# Learned estimates of DFT results for known or invented materials (not simulated directly)

In3RhSc2 (Fmmm) / ML-r2SCAN meta-GGA / Drude plasma frequency: 3.5 eV
Rh7Ga3Al7Y9 (Pnma) / ML-r2SCAN meta-GGA / bulk resistivity at room temperature: 123 uOhm cm
Ge3BiO (Cmcm), (113) surface plane / ML-RPBE / RPBE-calculated hydrogen adsorption energy ΔE_H*: -0.2 eV
Rh2ScGeSb (P4/nmm) / ML-r2SCAN meta-GGA / modulus of elasticity in shear: 33 GPa
La4GaSiPt2 (Imm2) / ML-r2SCAN meta-GGA / modulus of elasticity in shear: 21 GPa
Pt (platinum), Al in dilute solid solution / ML-r2SCAN meta-GGA / enthalpy of solution from the pure element: -3.0 eV
amorphous Si23Ge34Ag43 / ML-r²SCAN+rVV10 (remark: a learned potential made the glass) / modulus of elasticity in tension: 63 GPa
TaNaO2 (P-6m2) / ML-r2SCAN meta-GGA / estimated bandgap energy: 1.7 eV
harmunite (calcium ferrite), neutral vacancy on the iron sublattice, iron chemical potential at its upper limit / ML-r2SCAN meta-GGA / formation energy E_f: 5.7 eV
GaScS3 (Cc) / ML-r2SCAN meta-GGA / bulk modulus B: 26 GPa
glassy S0.88Si0.12 / an ML model of a learned potential / mass density (ρ): 1.9 g/cm^3
MnAl2SeS3 (P1) / ML-HSE06 hybrid DFT / estimated bandgap energy: 3.7 eV
Hf10Mg4Cr3N20 (C2/m), (11-2) surface / ML-r2SCAN meta-GGA / surface formation energy: 1.4 J/m²
glassy titanium silicon calcium oxynitride (Ti0.74Si0.24Ca0.02O1.344N0.424) / ML-r2SCAN meta-GGA (remark: a learned potential made the glass) / formation energy: -2.4 eV/atom
Ag(111) coating on AlN(11−20) / ML-r²SCAN+rVV10 with HSE06 band edges / Schottky barrier height for electrons: 3.0 eV
glassy Ag0.44S0.37Sb0.19 / ML-r²SCAN with HSE06's shift (remark: a learned potential made the glass; this method failed a lab check) / estimated optical gap E_opt from Tauc extrapolation: 1.2 eV
CaCuSi (P63/mmc), (0001) surface / ML-r2SCAN meta-GGA / work function: 1.8 eV
In4ZrRuB6O18 (P-1) / ML-r2SCAN meta-GGA / bulk modulus B: 179 GPa
W7NiSe15Br (Cm) / ML-HSE06 hybrid DFT / estimated bandgap energy: 0.4 eV
Hf2ReOs (Fm-3m), (110) surface / ML-r2SCAN meta-GGA / work function: 4.5 eV
glassy Si0.76Se0.1Sb0.07Ge0.07 / ML-r²SCAN+D3 (remark: a learned potential made the glass) / formation energy: -0.3 eV/atom
Re3BaI2F9 (C2/c) / ML-r²SCAN and r²SCAN+rVV10 / static dielectric constant ε_0: 7
non-crystalline Al0.79Si0.21 / ML-r²SCAN+D3 (remark: a learned potential made the glass) / formation energy: -1.2 eV/atom
RuMgLa2O6 (Fm-3m) / ML-HSE06 hybrid DFT / estimated bandgap energy: 1.5 eV